Estimates, from a fitted model

Columns: ML-estimated highest optical phonon frequency [cm^-1]; ML-estimated Debye temperature [K]; ML-estimated formation energy [eV/atom]
P0.8Sb1.2O3, 1000 268 -1.8
Zr(CrO4)2, 1000 368 -2.2
MgReH9, 2200 348 -0.07
LiYSe2, 260 268 -1.9
MnZn4SiTeO10, 910 423 -2.0
F [Cmce], 1100 153 -0.22
Ru0.5Fe0.5Te2, 270 334 -0.29
FeBOF4, 1300 403 -2.7
Ag2Ni(WO4)2, 900 264 -1.6
Ce3TlC [Pm-3m], 290 203 -0.49
Ga2NiSe4, 310 215 -0.66
La0.92Sr0.08Si [Pnma], 330 311 -0.78
Sr14C5N16, 2000 291 -0.9
BaZrBr2NF9, 1100 181 -2.5
Yb4Mo3S15, 450 237 -1.2
Cd2MnO4, 650 364 -1.6